Predictions of a model fitted to DFT for real and hypothetical materials (not calculations)

a-ZrO2–Cd3Pb interface by ML-r2SCAN (remark: a learned potential made the glass; this method failed a lab check) → WF_eff 4.0 eV
a-Al2O3–Re3Lu interface by ML-r2SCAN (remark: a learned potential made the glass; this method failed a lab check) → WF_eff 3.5 eV